formula & space group & case & functional & remark & result \\
\hline
SrW2O6 & C2/m & (11-1) surface & ML-DFT (r2SCAN) & - & ionisation energy 4.92 eV \\
non-crystalline Te-Se-As-Si (17 at.% Se, 13 at.% As and 7 at.% Si, balance Te) & - & - & an ML model of a learned potential & - & mass density ρ$_{m}$ 5.10 g cm⁻³ \\
Ga$_{0.5}$Si$_{0.5}$O$_{1.5}$N$_{0.17}$ on a Ge substrate & - & - & ML-r2SCAN with hybrid band edges & a learned potential made the glass; this method failed a lab check & CBO (Ga$_{0.5}$Si$_{0.5}$O$_{1.5}$N$_{0.17}$ relative to Ge) 2.03 eV \\
C$_{10}$H$_{16}$Br$_{3}$HgN & P-1 & - & ML-r2SCAN+rVV10 & - & modulus of rigidity 4.51 GPa \\
CsSeF$_{5}$ & Pnma & - & ML-r2SCAN+rVV10 & - & formation energy -2.32 eV per atom \\
NpB$_{2}$IO$_{8}$ & P3 & - & ML-r2SCAN+rVV10 & without LO-TO splitting & ω$_{max}$(Γ) 1193 cm^-1 \\
ZrGeSeS$_{3}$ & Pbam & - & ML-hybrid DFT (HSE06) & - & optical permittivity ε$_{opt}$ 6.76 \\
LaYP$_{4}$H$_{6}$Pd$_{9}$(0001) slab & R3 & - & ML-DFT (r2SCAN) & - & E$_{vac}$ − E$_{F}$ 4.24 eV \\
Ti6Fe3V & P21/m & - & ML-DFT (r2SCAN) & - & bulk modulus B$_{0}$ 121 GPa \\
hexagonal MnSb (10-10) contact to orthorhombic Gd$_{3}$NbO$_{7}$ (100) & - & - & ML-r2SCAN+rVV10 with HSE06 band edges & this method failed a lab check; 4f levels left out & Schottky barrier to the conduction band 0.72 eV \\
zinc silicon diphosphide (ZnSiP$_{2}$) & I-42d & - & ML-hybrid DFT (HSE06) & - & ε(0) 10.6 \\
LaRh$_{2}$Si(112) slab & Cmcm & - & ML-DFT (r2SCAN) & - & surface energy σ 1.44 J m-2 \\
CrSnIr & P21/m & - & ML-PBEsol + SOC & - & room-temperature resistivity 81 μΩ cm \\
Y4Si8Ag9Au3 & C2/m & - & ML-DFT (r2SCAN) & - & formation energy -0.36 eV per atom \\
MgPd$_{2}$Sb & P6$_{3}$/mmc & - & ML-DFT (r2SCAN) & - & predicted energy band gap 0.00 eV \\
Sr$_{7}$Mn$_{14}$TcAs$_{15}$ & Pm & interstitial Mn & ML-hybrid DFT (HSE06) & further charges may be stable & (+/0) thermodynamic transition level above the valence band edge 0.70 eV \\
Ba$_{2}$SnO$_{2}$Se$_{2}$ & I4/mmm & - & ML-DFT (r2SCAN) & - & r2SCAN electronic dielectric constant 5.96 \\
Sc$_{2}$WO$_{6}$ & Pbcn & - & ML-r2SCAN+U+rVV10 & - & electron effective mass 3.6 m_e \\
V$_{3}$Ti(110) slab & Fm-3m & - & ML-DFT (r2SCAN) & - & surface energy σ 2.27 J m-2 \\
lanthanum scandium oxide (LaScO$_{3}$) & R-3c & - & ML-r2SCAN+U & - & formation energy -3.89 eV per atom \\
CoRh$_{3}$O$_{6}$ & C2 & - & ML-r2SCAN+U & - & formation energy -0.98 eV per atom \\
CrNiIn5 & P4/mmm & - & ML-DFT (r2SCAN) & - & ħω_p 5.19 eV \\
rhombohedral RbErO$_{2}$ (0001)/rhombohedral InGaZnO$_{4}$ (11-20) & - & - & ML-r2SCAN+rVV10 & this method failed a lab check & work of separation W$_{sep}$ 0.48 J m-2 \\
Li$_{3}$ZrSn$_{3}$SbO$_{11}$ & I-43m & - & ML-r2SCAN and HSE06 & - & ε(0) 20.5 \\
YGaSeS & P6$_{3}$/mmc & - & ML-DFT (r2SCAN) & - & electron effective mass 0.72 m_e \\
KCa3BiAtBr9 & P21/c & - & ML-r2SCAN+rVV10 & without LO-TO splitting & ω$_{max}$(Γ) 222 cm^-1 \\
monolayer SnS on Zn(10-10) & - & - & ML-r2SCAN+rVV10 with HSE06 band edges & this method failed a lab check & Schottky barrier to the conduction band 0.94 eV \\
Sc$_{3}$Cr$_{7}$Al$_{2}$ & R-3m & - & ML-DFT (r2SCAN) & - & modulus of rigidity 57 GPa \\
Fm-3m CdF2(110) on R-3m Ba3V2O8(01-12) & - & - & ML-r2SCAN+rVV10 with HSE06 band edges & - & E$_{v}$(CdF$_{2}$) - E$_{v}$(Ba$_{3}$V$_{2}$O$_{8}$) -1.94 eV \\
TmMn3Ni4O12 & Im-3 & - & ML-r2SCAN, from the Fermi surface & - & direction-averaged plasma frequency 2.11 eV \\
a-La-Pd-P (33 at.% Pd and 5 at.% P, balance La) & - & - & ML-DFT (r2SCAN) & a learned potential made the glass & material density 7.11 g cm⁻³ \\
hafnium vanadate (HfV$_{2}$O$_{7}$) & C2/c & - & ML-hybrid DFT (HSE06) & - & optical permittivity ε$_{opt}$ 3.90 \\